Neural-network predictions for real and hypothetical materials.

| Compound | Symmetry | Case | Functional | Remark | Result |
|---|---|---|---|---|---|
| Rb3K2TlCl6 | C2/m | Cl vacancy | ML-DD-RSH-CAM | further charges may be stable | transition level above valence band (+1/0) 4.67 eV |
| Cu3Li2F8 | C2/m | - | ML-r²SCAN+U | - | mean electron mass 21.5 electron masses |